Surrogate-model predictions

ML-HSE06 predicts that Hf on Zn's site next to Y on Zn's site in wurtzite ZnO [P63mc] has a binding energy of the complex for neutral pair from neutral constituents (> 0 is attractive) of -0.54 eV.
estimated HSE06 predicts that Li_{i}–O_{i} in cubic gallium arsenide has a binding energy of the complex for (Li_{i}-O_{i})^• from Li_{i}^• + O_{i}^× (> 0 is attractive) of 0.26 eV.
ML-estimated HSE06 predicts that Bi_{Si}–Li_{i} in diamond cubic silicon has a binding energy of the complex for EF at the VBM (> 0 is attractive) of -0.36 eV.
surrogate HSE06 gives C_{Ga}–Nb_{Ga} in beta-gallium(III) oxide a binding energy of the complex for neutral pair from neutral constituents (> 0 is attractive) of 0.56 eV.
ML-estimated HSE06 predicts that Sc_{In}–Zn_{In} in bixbyite indium(III) oxide [Ia-3, #206] has a binding energy of the complex for neutral pair from neutral constituents (> 0 is attractive) of 0.24 eV.
ML-predicted HSE06 predicts that Cd_{Mg}–N_{O} in magnesium oxide (MgO) [Fm-3m, #225] has a binding energy of the complex for (Cd_{Mg}-N_{O})^••• from Cd_{Mg}^•• + N_{O}^• (> 0 is attractive) of 0.24 eV.
ML-estimated HSE06 gives Be on Hf's site next to Lu on Hf's site in monoclinic HfO2 [P21/c] a binding energy of the complex for (Be_{Hf}-Lu_{Hf})^• from Be_{Hf}^• + Lu_{Hf}^× (> 0 is attractive) of 1.22 eV.
ML-estimated HSE06 predicts that O_{Al}–v_{Al} in sapphire (aluminum oxide) has a binding energy of the complex for (O_{Al}-v_{Al})′′′′ from O_{Al}′ + v_{Al}′′′ (> 0 is attractive) of -0.32 eV.
ML-HSE06 predicts that interstitial Cu next to interstitial H in C [Fd-3m] has a binding energy of the complex for (Cu_{i}-H_{i})′ from Cu_{i}^× + H_{i}′ (> 0 is attractive) of 1.16 eV.
surrogate HSE06 gives Hf on Ga's site next to Hf on Ga's site in wurtzite GaN [P63mc] a binding energy of the complex for EF at midgap (> 0 is attractive) of -0.37 eV.
surrogate HSE06 gives Sc_{Zr}–Sn_{Zr} in baddeleyite (zirconium dioxide) a binding energy of the complex for EF at midgap (> 0 is attractive) of 0.05 eV.
surrogate HSE06 gives As_{Si}–Na_{C} in 4H-silicon carbide a binding energy of the complex for neutral pair from neutral constituents (> 0 is attractive) of 3.26 eV.